Throughout this document, values are a machine-learned model's estimates of what the named functional would produce, not calculations or measurements. Some random noise has been added.

Question: For the indium–fluorine complex (InGe–FGe) in diamond-cubic germanium, what is the binding energy (positive if they attract) (between neutral defects) in estimated HSE06? Answer: 1.64 eV.
We consider the Ba (110)/TiN (110) (rock salt type) stack with 1.33 ML of P between the layers (remark: not checked against measurements), for which the estimated r2SCAN relaxed separation work is about 0.99 J m-2.
The estimated HSE06 number for the pair binding energy for neutral defects (positive = bound) of La on Si's site next to interstitial Nb in zinc-blende SiGe (F-43m, an ordered alloy) is 2.21 eV.
Density functional theory with estimated HSE06 puts the Eb for neutral defects (isolated defects minus complex) for the Ge_{Si}-Naᵢ associate in Si-I at 0.7 eV.
For reference, the estimated r2SCAN+rVV10 relaxed work of separation (impurity left on the energetically preferred surface) for NiAl (110) on TaN (11-20) (ε-TaN structure) with 0.56 ML of Zr trapped beneath the film (remark: this method has passed no lab check, and failed one on pairs that react) is 3.7 J m-2.
Checked the estimated HSE06 binding energy (positive if they attract) (between neutral defects) for the Li–Ta complex (Li_Si–Ta_Si) in Si-I and got about 3.3 eV.
[estimated r2SCAN] The interfacial work of separation (both surfaces relaxed, impurity retained by the one that binds it more strongly) for Ir (111) on ZnO (10-10) (wurtzite type) with N at a dose of 1.2e15 cm^-2 where the two meet (remark: not checked against measurements) is 0.3 J m-2.
Going by estimated HSE06, the pairing energy for neutral defects (positive = bound) for a Pd-for-La substitution adjacent to a Se-for-O substitution in rhombohedral perovskite LaAlO3 should be about 1.7 eV.
The estimated r2SCAN result for the relaxed work of separation (impurity left on the energetically preferred surface) of an overlayer of Sb (0001) on Sc2O3 (110) (bixbyite type) with C at 7.3 atoms per nm² at the buried interface (remark: not checked against measurements) is 0.15 J m-2.
The estimated r2SCAN prediction for the work of adhesion (energy per area to part the interface into relaxed surfaces, leaving the impurity where the energy is lower) of MgAl2O4 (001) (spinel type) coated with Sc (0001), with H impurities at 1.3e15 cm⁻² at the boundary (remark: not checked against measurements) is 0.7 J m-2.
Modelling interstitial H next to interstitial Ta in rutile TiO2 (P42/mnm) with estimated HSE06, one finds that the Eb for neutral defects (energy cost of separating the pair) is -0.3 eV.
Note that the estimated r2SCAN segregation energy per dopant atom for Pt at an interstitial site at the boundary between Si (110) and a film of YZn (remark: an idealized interface) is -2.45 eV.
For the Ti_W substitutional defect immediately neighbouring the V_Se defect in 1L WSe2, we find the estimated HSE06 pairing energy (isolated neutral defects minus neutral pair, positive if bound) to be about 1.05 eV.
Here the binding energy (positive if they attract) (between neutral defects) for a nearest-neighbor Zn$_{\mathrm{Si}}$–Mn$_{\mathrm{Ge}}$ pair in zinc-blende Si$_{0.5}$Ge$_{0.5}$ (an ordered alloy) is given by estimated HSE06 as 0.6 eV.
As for diamond cubic Si (Fd-3m) containing an interstitial W atom attached to the S3V complex, the incremental binding energy (separate cluster and interstitial minus the combined complex, all neutral) with estimated HSE06 comes out at about 1.4 eV.
